Task: estimate the ML-r2SCAN+rVV10 and HSE06 result for Ba2CaSnS4 (P-4m2, No. 115).
Answer: static dielectric constant 27.2

Q: What does ML-r2SCANh give for ordered Ga0.4Al0.6As (Ibca, No. 73)?
A: The static dielectric constant is 11.4.

Q: What does ML-r2SCAN and r2SCAN+rVV10 give for BiSb2S5 (Ama2, No. 40)?
A: The static dielectric constant is 48.3.

Task: estimate the ML-r²SCAN result for CaMg3O4 (Cmmm, No. 65).
Answer: static dielectric constant 13.2

Q: What does ML-r²SCAN give for LiHoCaWN4 (Pc)?
A: The static dielectric constant is 12.7.

Task: estimate the ML-r²SCAN result for Dy2CdGa4SeS7 (P2_1/c, No. 14).
Answer: static dielectric constant 14.1

Task: estimate the ML-r2SCAN0 result for hexagonal LaPO4.
Answer: static dielectric constant 7.9

Q: What does ML-PBE0 give for Lu2S3 (Amm2, No. 38)?
A: The static dielectric constant is 14.1.

Task: estimate the ML-r2SCANh result for K2CdGeS4 (C222_1, No. 20).
Answer: static dielectric constant 8.7

Task: estimate the ML-r²SCAN result for SrScZrN3 (C2/c, No. 15).
Answer: static dielectric constant 36.1

Q: What does ML-PBEsol+U give for Ni2AlO2(BO3) (Pbam)?
A: The static dielectric constant is 8.9.

Q: What does ML-r2SCANh give for SrVSe3 (P21)?
A: The static dielectric constant is 19.0.

Task: estimate the ML-r²SCAN result for NaLiZn3O4 (Pm, No. 6).
Answer: static dielectric constant 9.1

Task: estimate the ML-r²SCAN result for Li6Cd3Si5Ge2Se12S8 (I-42m).
Answer: static dielectric constant 7.4

Task: estimate the ML-r²SCAN result for Rb3TlClF3 (Cmcm, No. 63).
Answer: static dielectric constant 8.0

Q: What does ML-r2SCAN and r2SCAN+rVV10 give for Ag2BeGeTe2S2 (C2, No. 5)?
A: The static dielectric constant is 11.3.

Task: estimate the ML-r²SCAN result for In(SeO3)(OH) (P-1, No. 2).
Answer: static dielectric constant 7.4

Task: estimate the ML-r²SCAN result for RbCuUS3 (Cmcm, No. 63).
Answer: static dielectric constant 11.8

Task: estimate the ML-r²SCAN result for K3ScGe2O7 (P63/mmc).
Answer: static dielectric constant 9.8

Task: estimate the ML-r²SCAN result for NaTlSnF6 (P312).
Answer: static dielectric constant 8.3

Q: What does ML-r²SCAN give for Rb2WSe4 (Pnma, No. 62)?
A: The static dielectric constant is 7.8.

Q: What does ML-r2SCAN+U and HSE06 give for SrMn(SeO3)2 (P2_1/c, No. 14)?
A: The static dielectric constant is 7.7.

Q: What does ML-r2SCAN and r2SCAN+rVV10 give for Na2IrF6 (R-3, No. 148)?
A: The static dielectric constant is 5.13.

Q: What does ML-r²SCAN give for Gd3Y2H15C15O30 (C2/c, No. 15)?
A: The static dielectric constant is 6.6.